Surrogate-model predictions

ML-predicted r2SCAN gives W_i, q = +4 in zinc-blende GaP a long-range migration barrier of 1.93 eV.
surrogate HSE06 predicts that a single O atom replacing Sc immediately neighbouring C occupying one O site in bixbyite Sc2O3 has a binding energy with pair and constituents neutral of 5.29 eV.
ML-estimated HSE06 predicts that the N_i-O_i complex in diamond (remark: shallow levels aren't counted) has a E(0/-1) − E_VBM of 2.91 eV.
ML-HSE06 gives C replacing a N atom next to Sn substituting for B in bulk hexagonal BN a neutral complex dissociation energy of 3.49 eV.
ML-estimated HSE06 predicts that Ba occupying one Hf site and Be substituting for Hf on neighbouring sites in baddeleyite-type HfO2 has a binding energy of the complex formed via Ba_Hf(-2) + Be_Hf(-2) → Ba_Hf–Be_Hf(-4) of 0.29 eV.
estimated HSE06 gives Li substituting for Zr beside La substituting for Hf in Hf0.5Zr0.5O2 in hafnia's polar orthorhombic form, with Hf and Zr in alternate (001) planes (remark: shallow levels aren't counted) a ε(+1/0) above the valence band maximum of 0.64 eV.
surrogate HSE06 predicts that the Si-on-N substitution as a nearest neighbour of Y on the Ga sublattice in wurtzite GaN (space group P63mc) (remark: shallow levels aren't counted) has a transition level below conduction band (+3/+2) of 2.53 eV.
estimated HSE06 predicts that the As-on-O substitution in the first coordination shell of one Ag atom in place of a host Si atom in α-quartz SiO2 (remark: shallow levels aren't counted) has a transition level below conduction band (+3/+2) of 6.93 eV.